{"formula": "glassy 61ZrO2·32SrO·7SiO2", "xc": "ML-r2SCAN+rVV10", "remark": "a learned potential made the glass", "formation energy [eV per atom]": -3.52}
{"formula": "CrO₅As", "sg": "P2₁/c", "case": "O-site vacancy (VO), under the most favorable growth conditions for the defect", "xc": "ML-r2SCAN with HSE06 band edges", "remark": "further charges may be stable", "formation energy (E_F = E_g/2) [eV]": 0.88}
{"formula": "zirconium disulfide monolayer in contact with indium(001)", "xc": "ML-r2SCAN+rVV10", "work of adhesion W_adh for rigid separation [J m-2]": 0.53}
{"formula": "Ba6Ag3Ge5", "sg": "Cm", "xc": "ML-DFT (r2SCAN)", "ΔE_f [eV per atom]": -0.55}